Learned estimates of DFT results for materials that may not exist (not simulated directly):

crystal	symmetry	theory	heat of formation [eV/atom]
BaSi5Ge27	Pmn21	ML-r2SCAN	0.00
Ga6 H5 Te9 Tl5	P$\bar{1}$	ML-r2SCAN+rVV10	-0.29
Co3 Mn10 O22 Sb1 Zn4	P1	ML-r2SCAN+U	-1.83
Ge1 Sb5 Y8	I$\bar{4}$	ML-r2SCAN	-1.17
Au3 Pd4 Zr1	R$\bar{3}$m	ML-r2SCAN	-0.46
Cu7 In1 Na10 S3 Se7	P6$_3$mc	ML-r2SCAN+rVV10	-0.86
Bi4 Na1 S8 Sr1	P$\bar{1}$	ML-r2SCAN+rVV10	-0.81
Ni5Ga2Ge	I4/mmm	ML-r2SCAN	-0.28